Task: estimate the ML-r2SCAN+rVV10 result for Mg2TlBi5Pt2 (space group I4/mmm).
Answer: imaginary part of the dielectric constant due to interband transitions at 1 eV 41.7

Task: estimate the ML-DFT-r2SCAN result for Pd6AlBi (space group P4/mmm).
Answer: net spin moment 0.000 μ_B/atom